# Properties predicted by machine learning for known or invented materials

Calculations on Hf2CeO6 in Pbcn with ML-HSE06 yield a static ε_r of 25.
With ML-r2SCAN, we obtain for Ca3Be2Cu2P4 in P-1 a static ε_r of 17.
With ML-r²SCANh, we obtain for LiSbO3 in Pnna a static ε_r of 12.
With ML-HSE06, we obtain for BiGdO3 in Cmcm a static ε_r of 33.